Source of all values: a machine-learned model estimating the named method's output, not calculations or measurements. Some random noise has been added.

For reference, the ML-estimated HSE06 hybrid DFT overall binding energy for a monovacancy with three As and one In substituted in its first shell in diamond-cubic Ge (remark: all defects neutral) is about 5.7 eV.
Going by ML-estimated HSE06 hybrid DFT, the complex binding energy (neutral pair from neutral constituents, positive = bound) for Ca on Ge's site next to Cl on Ge's site in diamond-cubic Ge (Fd-3m) should be about 3.0 eV.
The binding energy of the complex (neutral defects, > 0 is attractive) that ML-estimated HSE06 hybrid DFT assigns to Hf on Ge's site next to interstitial Na in diamond-cubic Ge (Fd-3m) is 0.3 eV.
Note that the ML-estimated HSE06 hybrid DFT binding energy Eb for neutral defects (positive means attraction) for the Br_Ge-Ru_Si associate in zinc-blende SiGe (ordered alloy) is 1.9 eV.
What does ML-estimated HSE06 hybrid DFT give for the binding energy (positive if they attract) (between neutral defects) of a boron interstitial defect adjacent to a substitutional niobium dopant (B(i)–Nb(Si)) in diamond cubic silicon (#227)? 1.8 eV.
Next is vanadium incorporated on the Si sublattice next to interstitial Mn in zinc-blende GeSi (ordered arrangement of the alloy atoms), where ML-estimated HSE06 hybrid DFT puts the binding energy (neutral defects, positive if bound) at 1.3 eV.
The ML-estimated HSE06 hybrid DFT data give the E_b for neutral defects (isolated defects minus complex) for the (Na_Ge–H_i) defect complex in zinc blende SiGe (an ordered alloy) as about 2.7 eV.
